Values estimated by a neural network for known or invented materials (not first-principles results).

ML-HSE06, on the structure from r²SCAN run on Pb2C2O4Cl2 [C2/m] finished: ε_∞ (HSE06) = 3.98
ML-r²SCAN+U and HSE06 run on PtPdAl2O6 [P2_1/c] finished: high-frequency dielectric constant ε_∞ = 5.20
ML-HSE06 run on V5MgO10 [P1] finished: high-frequency dielectric constant ε_∞ = 5.85
ML-HSE06 run on K2PrZr(PO4)3 [P213] finished: high-frequency dielectric constant ε_∞ = 2.61
ML-HSE06 run on Rb2H2Se [C2/c] finished: high-frequency dielectric constant ε_∞ = 2.92
ML-HSE06 run on V2CuTeO8 [P2_1/m] finished: high-frequency dielectric constant ε_∞ = 4.65
ML-r²SCAN+U and HSE06 run on Fe2In3Cr5Te5O30 [P-31c] finished: high-frequency dielectric constant ε_∞ = 4.45
ML-HSE06 run on FeP4Rh3O16 [P2_1] finished: high-frequency dielectric constant ε_∞ = 4.10
ML-HSE06 run on CaZnAsO4F [C2/c] finished: high-frequency dielectric constant ε_∞ = 2.94
ML-r²SCAN run on Ra4CaMg3Si8O24 [P-1] finished: ion-clamped dielectric constant (r²SCAN) = 2.88
ML-r²SCAN run on GaAl26CaLiP28 [Fdd2] finished: high-frequency dielectric constant ε_∞ = 7.44
ML-HSE06 run on MgTi7V7O28S [P1] finished: high-frequency dielectric constant ε_∞ = 4.59
ML-HSE06 run on MoY2O6 [I4_1/acd] finished: high-frequency dielectric constant ε_∞ = 3.95
ML-r²SCAN run on Nb7BiO19 [P-6c2] finished: high-frequency dielectric constant ε_∞ = 6.00
ML-r²SCAN and r²SCAN+rVV10 run on Li3KSiS4 [P-1] finished: high-frequency dielectric constant ε_∞ = 3.63
ML-r²SCAN run on SiSeTe [P2_1/c] finished: ion-clamped dielectric constant (r²SCAN) = 6.06